Estimates, from a fitted model

Columns: ML-estimated thermal conductivity κ [W/(m K)]; ML-estimated average atomic volume [Å³]; ML-estimated heat of formation [eV/at.]
LuCaSbS 2.80 26.0 -1.71
Cd2Eu3As6 1.25 25.1 -0.86
Sc0.04Al0.96N 27.1 10.58 -1.65
HoTlSe2 1.10 28.3 -1.51
MgPAu 2.49 17.47 -0.48
Pt2CdSe3 (P-3m1) 1.58 21.0 -0.43
Mg2Ge0.5Si0.5 4.09 21.5 -0.30
Sr4Zr3Se10 0.85 27.0 -1.87